Surrogate-model predictions for materials that may not exist (not calculations).

Calculations on the interface between Ge0.7Hf0.3O1.22N0.52 and Si with ML-r2SCAN with hybrid band edges (remark: a learned potential made the glass; this method failed a lab check) yield a conduction band discontinuity ΔE_c (positive if higher in Ge0.7Hf0.3O1.22N0.52) of 0.65 eV. With ML-r2SCAN with HSE06 band edges, we obtain for the point defect Ni_Mg in Mg3HgO4 (Cmmm, no. 65) (remark: further charges may be stable) a trap level E_t − E_v (0/−1) of 2.25 eV. Calculations on TeSb2S6 (C2/m, no. 12) with ML-r2SCAN+D4 yield an incompressibility of 28.1 GPa. Calculations on Ta5P3O12 (R-3, no. 148) with ML-HSE06 yield a heat of formation of -2.33 eV/atom. With ML-r2SCAN+rVV10 with HSE06 band edges, we obtain for the tetragonal PrSF(001)/orthorhombic InS(101) interface (remark: 4f levels left out) a valence band discontinuity ΔE_v (positive if higher in PrSF) of -1.21 eV. Calculations on Ge0.3125Si0.6875/Ge0.03125Si0.96875, strained to Si0.75Ge0.25 (001) with ML-HSE06+SOC (remark: this method failed a lab check) yield a valence band discontinuity ΔE_v (positive if higher in Si0.6875Ge0.3125) of 0.19 eV. Calculations on a-Sb43Ge18S39 with ML-r2SCAN+rVV10 (remark: a learned potential made the glass) yield a modulus of elasticity in tension of 27.7 GPa. With ML-r2SCAN+rVV10, we obtain for C18H15BrF3NO (P1, no. 1) an average electron effective mass of 7.0 m_e. With ML-r2SCAN with HSE06 band edges, we obtain for an YIn/SiGe(001) Schottky junction (remark: this method failed a lab check) a Schottky barrier Φ_n of 0.33 eV. With ML-HSE06, we obtain for a-Sb61Se39 (remark: a learned potential made the glass) an estimated bandgap without tail states of 1.32 eV. Calculations on the (210) surface of ScInSe3 (Cmc21) with an ML model of the study of adsorption in HSE06+D4 (starting from r2SCAN+rVV10's structures) yield a HSE06-D4 adsorption energy of CO of -0.66 eV. Calculations on the point defect Sn_Co in CaBeCo2Sn2S6 (P-1, no. 2) with ML-r2SCAN with HSE06 band edges (remark: further charges may be stable) yield a trap level E_t − E_v (+1/0) of 0.80 eV. With ML-r2SCAN+rVV10 with HSE06 band edges, we obtain for the tetragonal BiOCl(001)/cubic AlAs(110) interface a valence band discontinuity ΔE_v (positive if higher in BiOCl) of -2.92 eV. Calculations on LiNb6As3P4 (R3) with ML-r2SCAN yield an average linear thermal expansion coefficient at 300 K of 7.9 ppm/K. With ML-r2SCAN, we obtain for Y8Sn3Ge4Pb (P-1, no. 2) an elastic shear modulus of 40.2 GPa. With ML-r2SCAN, we obtain for the point defect V_Zn (q = 0) in Mo2Zn9Al3 (P-3m1, no. 164) (zinc-rich environment) an E_form of 1.15 eV.